Machine-learning estimates, not calculations

- P-6m2 WN(10-12) on P21/c Co2Al9(011): estimated r²SCAN+rVV10 work of separation (WoS) 4.5 J m-2
- cubic TiW(111) [bcc (111)] grown on monoclinic BiO2(100): estimated r²SCAN+rVV10 (remark: this method failed a lab check: work of separation) work of separation (WoS) 7.6 J m-2
- fcc Pb(111) grown on trigonal Ge2Sb2Te5(0001): estimated r²SCAN+rVV10 (remark: this method failed a lab check: work of separation) work of separation (WoS) 0.4 J m-2
- cubic TaN(100) grown on tetragonal ZrSiS(001): estimated r²SCAN+rVV10 work of separation (WoS) 1.5 J m-2
- Ti(0001) on YVO4(110) (zircon structure): estimated r²SCAN+rVV10 (remark: this method failed a lab check: a work of adhesion's change between two substrates) interfacial cleavage energy 2.4 J m-2
- Cmcm ZrSi(111) on P-3m1 BaMg2P2(10-11): estimated r²SCAN+rVV10 (remark: this method failed a lab check: work of separation) work of separation (WoS) 1 J m-2
- Pm-3m YAg(110) on Fm-3m VH2(111): estimated r²SCAN+rVV10 work of separation (WoS) 2.1 J m-2
- orthorhombic Y3Ge4(001) grown on orthorhombic ZrTe5(010): estimated r²SCAN+rVV10 work of separation (WoS) 0.9 J m-2
- Fm-3m MnO(100) on Fm-3m SnF3(100): estimated r²SCAN+rVV10 work of separation (WoS) 0.8 J m-2
- monoclinic TaSe3(001) grown on orthorhombic BaPd(010): estimated r²SCAN+rVV10 work of separation (WoS) 1.3 J m-2
- monoclinic Gd3BiO3(20-1) grown on tetragonal PbTiO3(100): estimated r²SCAN+rVV10 work of separation (WoS) 1.7 J m-2
- P63/mmc Ta3AlC2(0001) on Pnma LaGaO3(100): estimated r²SCAN+rVV10 (remark: this method failed a lab check: work of separation) work of separation (WoS) 2.5 J m-2